Learned estimates of DFT results for materials that may not exist.

Within ML-r²SCAN, quasi-harmonic to first order, RhPt9Cu3TaS [No. 62] is found to have a mean linear thermal expansion coefficient at 300 K from r2SCAN of 9.8 ppm/K.
Within an ML model of the study of a defect (r²SCAN, against HSE06's band edges), a H interstitial defect in bismuth orthoniobate [No. 52] (remark: further charges may be stable) is found to have an E_form (mid-gap Fermi level, growth conditions favoring the defect) of 0.01 eV.
Within ML-r²SCAN with HSE06's shift, glassy lanthanum-silicon-arsenic (16 at.% La, 5 at.% Si and 79 at.% As) (remark: a learned potential made the glass; this method failed a lab check) is found to have an estimated band gap energy by the Tauc method of 1.40 eV.
Within ML-r²SCAN+U and HSE06, MoCrO4 [No. 65] is found to have an electronic dielectric constant of 6.54.
the Cu2Pt2P(100) surface [No. 37] was studied in ML-r2SCAN, where its surface energy σ equals 1.28 J/m2.
the Al0.375Ga0.625As0.0625Sb0.9375/GaSb heterojunction, (001) orientation, at the in-plane lattice constant of InAs was studied in ML-HSE06 + SOC (remark: this method failed a lab check), where its conduction-band edge of GaSb above that of Al0.375Ga0.625As0.0625Sb0.9375 equals -0.25 eV.
Within ML-r2SCAN, the ordered Na0.75Li0.25NbO3(0001) surface [No. 148] is found to have a VBM depth below vacuum of 6.17 eV.
a HfRu contact on SiGe(001) was studied in ML-r²SCAN with HSE06 band edges (remark: this method failed a lab check), where its n-type Schottky barrier height equals 0.55 eV.
C12H22Cl2O2W2 [No. 137] was studied in ML-HSE06, where its estimated energy gap equals 3.00 eV.
Within ML-r2SCAN, Cu5CoSc6 [No. 65] is found to have a plasma frequency of 4.13 eV.
amorphous Si46Mg44Y10 oxynitride with 20% N was studied in an ML model of a learned potential, where its density (d) equals 3.08 g cm⁻³.
Ba2PuZnS5 [Cmce] was studied in ML-r²SCAN+rVV10, where its valence-band hole effective mass equals 1.64 m_0.
Within ML-HSE06, NiCu3KCs3F12 [No. 143] is found to have an estimated energy gap of 4.20 eV.
Within ML-r2SCAN, the (100) surface of Na4Ca2Cu6Sb4S13 [I-42m] is found to have a VBM depth below vacuum of 4.55 eV.
Within ML-r2SCAN, Ba2MgO3 [No. 71] is found to have a valence-band hole effective mass of 1.43 m_0.
Within ML-HSE06 + SOC, ZnS0.8125Te0.1875/Ga0.6875Al0.3125P on GaAs(001) (remark: this method failed a lab check) is found to have a conduction-band edge of Ga0.6875Al0.3125P above that of ZnS0.8125Te0.1875 of -0.11 eV.
Within ML-r²SCAN+rVV10 with HSE06 band edges, Ir(001) on YAlO3(001) (orthorhombic perovskite structure) is found to have an n-type Schottky barrier height of 3.99 eV.
Nb5Ge3 [No. 140] was studied in ML-r2SCAN, where its average linear thermal expansion coefficient at 300 K equals 7.5 ppm/K.
Within ML-r²SCAN with HSE06's shift, glassy gallium-tellurium-selenium (38 at.% Ga, 20 at.% Te and 42 at.% Se) (remark: a learned potential made the glass; this method failed a lab check) is found to have an estimated band gap energy by the Tauc method of 1.27 eV.
Within ML-r2SCAN, the a-SiO2/a-HfO2 heterostructure with a ternary oxide interlayer of 75 cation% Al and 25 cation% La (remark: a learned potential made the glass; this method failed a lab check; the HfO2 is largely crystalline) is found to have a Vth change of -0.162 V.
a TaIr3 contact on InGaP2(001) was studied in ML-r2SCAN, where its interface energy per unit area equals 0.89 J/m2.
Within ML-r²SCAN with HSE06 band edges, an As-for-N substitution in Mg2SrN2 [No. 164] (remark: further charges may be stable) is found to have a transition level ε(1+/0) measured from the VBM of 0.56 eV.
ordered Ba1.25Sr3.75As3F [No. 5] (T/K = 300) was studied in ML-r²SCAN+rVV10, where its k_L (no isotope scattering) equals 1.00 W/(m·K).
Within ML-r2SCAN, the ScCu3O6(010) surface [No. 65] is found to have a VBM depth below vacuum of 6.81 eV.